Formula; Space group; Method; Remark; Result
monolayer Bi2Te3 on WSi2(110); -; ML-r²SCAN+rVV10 with HSE06 band edges; this method failed a lab check; Schottky barrier to the conduction band -0.69 eV
monoclinic Li₂VS₃; C2/m; ML-HSE; -; predicted band gap Eg 1.31 eV